- ZnMoP2 (P63mc), (20-23) surface: ML-r2SCAN meta-GGA E_surf 1.48 J m⁻²
- GaInTl2Cs4Sb4 (P4mm): ML-r²SCAN+rVV10 predicted band gap Eg 0.45 eV
- Sn16InLa15O56 (C2): ML-r2SCAN meta-GGA predicted band gap Eg 3.34 eV
- (01-14)-oriented Np2NaK3O9 surface (P-3m1): ML-r2SCAN meta-GGA valence band maximum below the vacuum level 5.58 eV
- LaAuO3 (Pnma): ML-HSE06 hybrid DFT ion-clamped dielectric constant 5.00
- Zr3RuIrAuAl3 (P-6): ML-r2SCAN meta-GGA bulk modulus 158 GPa
- NaF(001) covered by CuZn(110): ML-r²SCAN+rVV10 with HSE06 band edges Ec − EF at the interface 4.11 eV
- Sc3La on amorphous HfO2: ML-r2SCAN meta-GGA (remark: a learned potential made the glass) unrelaxed work of separation 3.87 J m⁻²
- (010)-oriented In2Li9RbO8 surface (Pnma): ML-r2SCAN meta-GGA valence band maximum below the vacuum level 4.24 eV
- ZnMnHfSrO6 (C2/m): ML-r2SCAN meta-GGA (remark: without LO-TO splitting) highest Γ-point phonon frequency 743 cm⁻¹
- Sn6NiO8 (Fm-3m): ML-r2SCAN meta-GGA average linear thermal expansion coefficient at room temperature 8.6 ppm/°C
- NiSi2 on AlGaSb2(110): ML-r2SCAN meta-GGA interface energy per unit area 0.83 J m⁻²